Surrogate-model predictions

1. 3C-SiC in F-43m, Ge atom occupying a Si site beside Ag substituting for C: ML-predicted HSE06 (remark: shallow levels aren't counted) location of ε(-1/-2) above the valence band edge 1.8 eV